Estimates for ideal, clean interfaces

| crystal | method | remark | work of separation [J m⁻²] |
|---|---|---|---|
| P4/mmm FePt(101) on Pmmn RuB2(001) | ML-r²SCAN+rVV10 | - | 3.2 |
| Im-3m Mo(110) on F-43m NiMnSb(100) | ML-r²SCAN+rVV10 | - | 3.7 |
| Cr3C2(001)/TiO2(112) (I41/amd) junction | ML-r²SCAN+rVV10 | this method failed a lab check: work of separation | 2.3 |
| BaNbO3(100)/LiRhO2(10-14) junction | ML-r²SCAN+rVV10 | this method failed a lab check: work of separation | 2.7 |
| La10Si8O3(10-10)/TaRu(110) junction | ML-r²SCAN+rVV10 | - | 3.1 |
| Nb2GaC(0001)/BaCu2Se2(101) junction | ML-r²SCAN+rVV10 | this method failed a lab check: work of separation | 2.8 |
| LaPb3(110)/TiS3(001) junction | ML-r²SCAN+rVV10 | this method failed a lab check: work of separation | 1.2 |
| MnAl(201)/NaInSe2(01-12) junction | ML-r²SCAN+rVV10 | this method failed a lab check: work of separation | 1.6 |
| PtTe2(0001)/OsSi(100) junction | ML-r²SCAN+rVV10 | this method failed a lab check: work of separation | 1.7 |
| Pnma CoB(110) on I-42d MgGeAs2(001) | ML-r²SCAN+rVV10 | this method failed a lab check: work of separation | 2.5 |
| Pt2Ge3(001)/NiSb(10-10) junction | ML-r²SCAN+rVV10 | - | 1.5 |
| Fd-3m ZrW2(111) on P6/mmm NdGa2(0001) | ML-r²SCAN+rVV10 | - | 3.9 |
| V2AlC(0001)/rhombohedral MoS2(0001) junction | ML-r²SCAN+rVV10 | this method failed a lab check: work of separation | 2.1 |
| Fm-3m NiSi2(111) on Fm-3m Pt(100) | ML-r²SCAN+rVV10 | - | 4.4 |
| I4/mcm Mo5Ge3(110) on I41/a SrZnF4(112) | ML-r²SCAN+rVV10 | this method failed a lab check: work of separation | 1.2 |
| Pna21 BiInO3(010) on Pm-3m CsPbF3(110) | ML-r²SCAN+rVV10 | - | 0.8 |
| Fd-3m LaMg2(111) on Fd-3m YIr2(111) | ML-r²SCAN+rVV10 | - | 3.2 |
| CaZnF4(101)/TcP3(100) junction | ML-r²SCAN+rVV10 | - | 0.7 |
| Pbcn W2C(101) on Pm-3m CsAu(110) | ML-r²SCAN+rVV10 | this method failed a lab check: work of separation | 1.5 |
| PtGe2(110)/VH2(110) junction | ML-r²SCAN+rVV10 | - | 1.9 |
| Fm-3m Na2Te(110) on F-43m AlSb(110) | ML-r²SCAN+rVV10 | - | 0.4 |
| Pm-3m Ni3Si(100) on Pnma NiSi(011) | ML-r²SCAN+rVV10 | - | 4.2 |
| Cmce CoGe2(111) on Fm-3m MgSe(100) | ML-r²SCAN+rVV10 | this method failed a lab check: work of separation | 0.5 |
| Cu3Al(021)/Ca2Ga2O5(110) junction | ML-r²SCAN+rVV10 | this method failed a lab check: work of separation | 1.4 |